A fitted model's guesses:

crystal; space group; system; functional; surface energy per unit area [J/m²]
Zn3SeS2; P3m1; (11-20) surface plane; ML-r2SCAN+rVV10; 0.56